Learned estimates of DFT results for known or invented materials (not calculations).

| compound | space group | method | result |
|---|---|---|---|
| Sr2Ag4GeAs3 | P-4m2 | ML-r²SCAN | electronic DOS g(EF) 0.322 per eV per atom |
| Co2Zn | P-3m1 | ML-r²SCAN | imaginary dielectric function ε2 (interband only) at 0.5 eV 43.7 |
| B3U2O10 | C2/m | ML-r²SCAN | cohesive energy of the solid 6.79 eV per atom |
| Cu2Pt2RhW2Au5 | Cmm2 | ML-r²SCAN | rms band velocity at the Fermi level 4.91 ×10⁵ m/s |
| V3Fe5Zn2 | P4/nmm | ML-r²SCAN | T_Debye 454 K |
| Ti2Co4Sn3BiP2 | P42/mmc | ML-r²SCAN | volume magnetization μ0M 0.033 T |
| AlLaTe4 | P4/nbm | ML-r2SCAN+rVV10 | magnetization M 0.000 μ_B/atom |
| Sc3(TeO3)4F | P63 | ML-r²SCAN | valence-band separation Ev1 − Ev2 0.000 eV |
| TiY3C | Pnma | ML-r²SCAN | cohesive energy of the solid 5.16 eV per atom |
| Ta2Ni3Be | P63/mmc | ML-r²SCAN | DOS at EF 0.88 per eV per atom |
| CoSnGe | P4/nmm | ML-r²SCAN | reflectivity for light of wavelength 650 nm 50.8 % |
| Li4PuSbCl12 | P4/mmm | ML-r2SCAN+U+rVV10 | largest sphere-integrated spin magnetic moment 4.33 μB |